Surrogate-model predictions

## HfO2 (No. 29), V_{O}-As_{Hf}
ML-estimated HSE results
remark: shallow levels aren't counted
(-/3-) transition level above the valence band: 4.73 eV